Predictions of a model fitted to DFT for possibly hypothetical materials

According to ML-r²SCAN, CuCa2(PO4)2 (P-1) has a logarithmic derivative of the magnetic moment with respect to volume of 0.03.